ML estimates for known or invented materials (not simulated directly).

When ordered Mg₀.₅Zn₀.₅Se (Cm, #8) is calculated with ML-r²SCAN+rVV10 and r²SCAN, the hole-polaron mass m_pol is 1.0 m_e.
When AlAuTe₂ (Ibam, #72) is calculated with ML-r²SCAN+rVV10 and r²SCAN, the hole-polaron mass m_pol is 0.33 m_e.
We ran ML-DFT-r2SCAN on CdMgO₆Ti₂ (R3, #146) and found that its hole-polaron mass m_pol is 7 m_e.
When AgO₂Rb₃ (Ibam, #72) is calculated with ML-DFT-r2SCAN, the hole-polaron mass m_pol is 6 m_e.
We ran ML-DFT-r2SCAN on K₂Sc₂Se₆U (C2/m, #12) and found that its hole-polaron mass m_pol is 5 m_e.
When AlAuCu₂InS₃ (P1, #1) is calculated with ML-DFT-r2SCAN, the hole-polaron mass m_pol is 1.4 m_e.
We ran ML-r²SCAN+rVV10 and r²SCAN on Ag₂BaS₃SeSn (P1, #1) and found that its hole-polaron mass m_pol is 0.5 m_e.
When BO₃S₃Y₃ (P-1, #2) is calculated with ML-DFT-r2SCAN, the hole-polaron mass m_pol is 1.5 m_e.